Estimates, from a fitted model

ML-estimated shear modulus [GPa]
VCo | 71
SrInCuSe3 | 21.1
GeB2 | 122
Fe2.6325Ga0.2925Ca0.081Mg0.069Al1.9Si3O12 | 95
Al1.6Ga0.4O3 | 125
Fe2GeC | 75
Yb2Co2 | 28.0
La2Mn3P7Au9 | 34.1
Yb6Si6Ge2Se23 | 19.1
Si0.05Al0.95 [Fm-3m, #225] | 32.4
LaCr0.89V0.11Sb3 | 33.0
Se0.42C13.58H10 [P21, #4] | 5.5
EuTiO4 | 83
Hf2InO [P63/mmc, #194] | 59
Lu0.99Sc0.01 | 28.1
Ce0.98Tb0.02Te1.85 | 27.9